Estimated by a model fitted to DFT

Compound, Symmetry, System, Theory, Remark, Result
β-Ga2O3, -, pair made of a Ga vacancy and Li substituting for Ga (V_{Ga}–Li_{Ga}), surrogate HSE06, -, binding energy Eb for Li_{Ga}^{2-} + V_{Ga}^{2-} -> (Li_{Ga}–V_{Ga})^{4-} (positive means attraction) -0.81 eV
rhombohedral LiTaO3, -, "diffusion of interstitial As, 5+ charge state", ML-estimated r2SCAN, -, migration barrier 3.13 eV
zinc-blende SiGe, -, "pair made of Se substituting for Ge and In substituting for Si (Se_{Ge}–In_{Si}), atomically ordered alloy", ML-estimated HSE06, -, binding energy Eb for neutral defects (positive means attraction) 1.73 eV
In2O3, Ia-3, "Ta migration by the interstitial mechanism, bixbyite, charge +3", ML-estimated r2SCAN, -, migration barrier 1.79 eV
zinc-blende AlAs, -, "diffusion of interstitial P, 1- charge state", surrogate r2SCAN, -, migration barrier 1.01 eV
LaAlO3, R-3c, "Si migration by the interstitial mechanism, rhombohedral, charge 0", ML-HSE06, -, migration barrier 1.35 eV
zinc-blende ZnS, F-43m, pair made of O substituting for S and Be substituting for Zn (O_{S}–Be_{Zn}), surrogate HSE06, shallow levels aren't counted, (0/+) level relative to the valence band maximum 0.22 eV
zinc-blende GaAs, -, pair made of a Ni interstitial and In substituting for Ga (Ni_{i}–In_{Ga}), ML-predicted HSE06, -, binding energy Eb for neutral defects (positive means attraction) 0.08 eV